Machine-learning estimates for real and hypothetical materials (not simulated directly)

When orthorhombic RhNiY in Imma is calculated with ML-r2SCAN, the avg. Im ε_inter for λ from 800 to 2500 nm is 45.5.
When hexagonal Ge₃Cr₂Al in P6̄m2 is calculated with ML-r2SCAN, the avg. Im ε_inter for λ from 800 to 2500 nm is 23.8.
When orthorhombic Bi₃Zn₂Ba₂ in Cmcm is calculated with ML-r²SCAN+rVV10, the avg. Im ε_inter for λ from 800 to 2500 nm is 15.7.
When tetragonal GaNi₂LaGe in P4/nmm is calculated with ML-r2SCAN, the avg. Im ε_inter for λ from 800 to 2500 nm is 31.8.
When trigonal Sn₆IrCo₂ in P3̄1m is calculated with ML-r2SCAN, the avg. Im ε_inter for λ from 800 to 2500 nm is 33.0.
We ran ML-r2SCAN on tetragonal In₃Pd₄La₂Ca in P4̄m2 and found that its avg. Im ε_inter for λ from 800 to 2500 nm is 35.4.
When tetragonal In₁₂Zn₄La₃Ba in P4mm is calculated with ML-r2SCAN, the avg. Im ε_inter for λ from 800 to 2500 nm is 51.1.
We ran ML-r²SCAN+rVV10 on rhombohedral Sn₂Hg₃K₂ in R3̄m and found that its avg. Im ε_inter for λ from 800 to 2500 nm is 16.4.